Estimates for ideal, clean interfaces

{"compound": "Pbcn FeAl3Si2(001) on Fd-3m LaMg2(100)", "method": "ML-r2SCAN+rVV10", "ideal work of separation (W_sep) [J/m2]": 2.99}
{"compound": "F-43m GaP(111)B on R-3m RbLaO2(0001)", "method": "ML-r2SCAN+rVV10", "ideal work of separation (W_sep) [J/m2]": 0.63}
{"compound": "Pm-3m FeNi3(100) on Pm-3m TiTc(100)", "method": "ML-r2SCAN+rVV10", "ideal work of separation (W_sep) [J/m2]": 4.85}
{"compound": "monoclinic Li3TaO4(001) covered by tetragonal Ba3TiS5(001)", "method": "ML-r2SCAN+rVV10", "ideal work of separation (W_sep) [J/m2]": 0.92}
{"compound": "B2 ErMg(110) covered by AuCu3-type TmIn3(100)", "method": "ML-r2SCAN+rVV10", "ideal work of separation (W_sep) [J/m2]": 2.2}
{"compound": "marcasite-type NiSb2(010) covered by monoclinic TiO(20-1)", "method": "ML-r2SCAN+rVV10", "ideal work of separation (W_sep) [J/m2]": 1.61}
{"compound": "α-Al(100) covered by cubic PdCu3(100)", "method": "ML-r2SCAN+rVV10", "ideal work of separation (W_sep) [J/m2]": 3.8}
{"compound": "tetragonal Co2B(110) covered by TiSi2(010) (Fddd)", "method": "ML-r2SCAN+rVV10", "ideal work of separation (W_sep) [J/m2]": 4.6}
{"compound": "Ir(001)/Nb2C(0001) (anti-CdI2 structure) stack", "method": "ML-r2SCAN+rVV10", "remark": "this method has passed no lab check, and failed one on pairs that react", "separation work [J/m2]": 6.98}
{"compound": "tetragonal AgLaOS(102) covered by cubic BaNbO3(110)", "method": "ML-r2SCAN+rVV10", "remark": "this method failed a lab check: work of separation", "ideal work of separation (W_sep) [J/m2]": 1.41}
{"compound": "P63/mmc Cr2AlC(0001) on P63/mmc MnTe(0001)", "method": "ML-r2SCAN+rVV10", "remark": "this method failed a lab check: work of separation", "ideal work of separation (W_sep) [J/m2]": 2.09}
{"compound": "tetragonal Bi2O2Se(101) covered by trigonal Pr2O3(0001)", "method": "ML-r2SCAN+rVV10", "ideal work of separation (W_sep) [J/m2]": 0.64}